ML estimates for materials that may not exist (not first-principles results):

1. In2SnO4 (C2/m): ML-r2SCAN pressure coefficient of the band gap dE_g/dP 9 meV/GPa
2. bismuth oxyiodide (BiOI) (P4/nmm): ML-r2SCAN+rVV10 pressure coefficient of the band gap dE_g/dP 26 meV/GPa
3. Ca2Lu2O5 (Ima2): ML-r2SCAN pressure coefficient of the band gap dE_g/dP 7 meV/GPa
4. Sr2YNbO6 (C2/m): ML-r2SCAN pressure coefficient of the band gap dE_g/dP 19 meV/GPa
5. BiBaVO5 (P21/c): ML-r2SCAN pressure coefficient of the band gap dE_g/dP -8 meV/GPa
6. Rb3Ni2F7 (P3): ML-r2SCAN+U pressure coefficient of the band gap dE_g/dP 14 meV/GPa
7. C8H9BrO2 (Cmc21): ML-r2SCAN+rVV10 pressure coefficient of the band gap dE_g/dP -127 meV/GPa
8. K2NaGaF6 (Fm-3m): ML-r2SCAN pressure coefficient of the band gap dE_g/dP 110 meV/GPa
9. Zn2CoSb2O8 (C2/c): ML-r2SCAN+U pressure coefficient of the band gap dE_g/dP 9 meV/GPa
10. NbCrIr2Se2O12 (Pmm2): ML-r2SCAN+U pressure coefficient of the band gap dE_g/dP -4 meV/GPa
11. La4AlCd4Ga3Te12 (P1): ML-r2SCAN+rVV10 pressure coefficient of the band gap dE_g/dP -76 meV/GPa
12. AcFe2PaO8 (I-4m2): ML-r2SCAN+U pressure coefficient of the band gap dE_g/dP 2 meV/GPa
13. Na4Gd4Ti3SiS16 (P1): ML-r2SCAN pressure coefficient of the band gap dE_g/dP -28 meV/GPa
14. YAg2SbSe4 (P2/m): ML-r2SCAN pressure coefficient of the band gap dE_g/dP -34 meV/GPa
15. DyKOSe (P4/nmm): ML-r2SCAN (remark: 4f levels left out) pressure coefficient of the band gap dE_g/dP 30 meV/GPa
16. SrBaMgAsP (Cmc21): ML-r2SCAN+rVV10 pressure coefficient of the band gap dE_g/dP -40 meV/GPa
17. FeSc3O6 (Pna21): ML-r2SCAN+U pressure coefficient of the band gap dE_g/dP -1 meV/GPa
18. Sr10VO4(PO4)5F2 (Pm): ML-r2SCAN pressure coefficient of the band gap dE_g/dP 13 meV/GPa
19. Li6CaY4Te10 (P21/m): ML-r2SCAN+rVV10 pressure coefficient of the band gap dE_g/dP -82 meV/GPa
20. CeCu6NiAg2F20 (P1): ML-r2SCAN+U+rVV10 pressure coefficient of the band gap dE_g/dP -28 meV/GPa
21. ScIn31O48 (R3): ML-r2SCAN+U pressure coefficient of the band gap dE_g/dP 38 meV/GPa
22. Mg2SrWO6 (I4/m): ML-r2SCAN pressure coefficient of the band gap dE_g/dP 10 meV/GPa
23. Cs2RbLaF6 (P21/c): ML-r2SCAN pressure coefficient of the band gap dE_g/dP 145 meV/GPa
24. C7H13BrN2O (P-1): ML-r2SCAN+rVV10 pressure coefficient of the band gap dE_g/dP -34 meV/GPa
25. ordered Sb2CSe1.5S1.5 (R-3): ML-r2SCAN pressure coefficient of the band gap dE_g/dP -136 meV/GPa
26. Ca3Cd2Ag6Hg4O12 (R32): ML-r2SCAN pressure coefficient of the band gap dE_g/dP 0 meV/GPa
27. La2GeMnO6 (P-43m): ML-r2SCAN+U pressure coefficient of the band gap dE_g/dP -25 meV/GPa
28. BaScAlO4 (P-1): ML-r2SCAN pressure coefficient of the band gap dE_g/dP 41 meV/GPa
29. Ba2GaNbO6 (Fm-3m): ML-r2SCAN pressure coefficient of the band gap dE_g/dP 15 meV/GPa
30. RaO (P63/mmc): ML-r2SCAN pressure coefficient of the band gap dE_g/dP 0 meV/GPa
31. La3Zn4Ag4BiF24 (P1): ML-r2SCAN pressure coefficient of the band gap dE_g/dP -13 meV/GPa
32. Ni2FeTeO6 (P1): ML-r2SCAN+U pressure coefficient of the band gap dE_g/dP 7 meV/GPa